Properties predicted by machine learning:

ML-HSE06 run on monoclinic Sr₃Sc₂P₄ in C2/c, no. 15, Sc-on-P antisite defect (remark: further charges may be stable) finished: (-/0) thermodynamic transition level above the valence band edge = 1.4 eV